{"compound": "NaZr₆Te₆S", "space_group": "Pbam", "method": "ML-r2SCAN+rVV10", "ε2^inter(5 eV)": 9.3}
{"compound": "ScNb₃(PO₄)₆", "space_group": "R3", "method": "ML-r2SCAN meta-GGA", "phonon contribution to the Helmholtz free energy (T = 298 K) [meV per atom]": 70}